These calculated values have been blurred a little, so none is exact.

Density functional theory with approximate HSE06 + spin-orbit coupling puts the ΔEc (second layer relative to the first layer) for the junction between In0.125Ga0.875As0.6875Sb0.3125 and AlAs1−xSbx (x = 0.25), coherently strained to (001)-oriented GaAs at about 0.0 eV.
Method: approximate HSE06 + spin-orbit coupling; property: ΔEc (second layer relative to the first layer); structure: Al0.3125Ga0.6875As/In0.3125Ga0.6875P on GaAs(001); value: 0.08 eV.
At the approximate HSE06 + spin-orbit coupling level, the ΔEc (second layer relative to the first layer) for AlAs/Ge on GaAs(110) (remark: this method failed a lab check: barrier for electrons) is about -0.1 eV.
For Al0.3125Ga0.6875P/Al0.1875Ga0.8125P on In0.0625Ga0.9375P(001), the ΔEc (second layer relative to the first layer) at the approximate HSE06 + spin-orbit coupling level of theory is -0.02 eV.
As for the junction between AlxGa1−xN (x = 0.625) and AlxGa1−xN (x = 0.9375), coherently strained to (0001)-oriented GaN, the ΔEc (second layer relative to the first layer) with approximate HSE06 + spin-orbit coupling comes out at about 0.5 eV.
Density functional theory with approximate HSE06 + spin-orbit coupling puts the ΔEc (second layer relative to the first layer) for the junction between Ge and Al0.1875Ga0.8125As0.75P0.25, coherently strained to (110)-oriented Ge (remark: this method failed a lab check: barrier for electrons) at about 0.35 eV.
The approximate dielectric-dependent hybrid + spin-orbit coupling value of the ΔEc (second layer relative to the first layer) for the junction between β-AlxIn1−xGaO3 (x = 0.75) and β-(AlxGa1−x)2O3 (x = 0.75), coherently strained to (−201)-oriented β-Al0.5Ga1.5O3 is 0.76 eV.
Within approximate HSE06 + spin-orbit coupling, the ΔEc (second layer relative to the first layer) for the junction between GaSb and In0.875Al0.125As0.5Sb0.5, coherently strained to (001)-oriented GaSb comes to about -0.5 eV.
With exchange and correlation described by approximate HSE06 + spin-orbit coupling, the ΔEc (second layer relative to the first layer) for the junction between InxGa1−xSb (x = 0.4375) and InSb, coherently strained to (001)-oriented In0.6875Al0.3125Sb (remark: a layer has next to no gap) is 0.04 eV.
